Estimates, from a fitted model

# ML-estimated band gap energy [eV]
MgY₂S₄: 3.31
Cl₆K₂W: 1.78
LiCsSe: 3.23
Gd₃P₂HS₁₀: 3.02
NaCu3TiS4: 2.13
Na₃K₄Te₂SBr₁₃: 2.23
Cs2SnBr0.79Cl5.21 (space group Fm-3m): 4.12
Ca₀.₂In₀.₈P: 1.42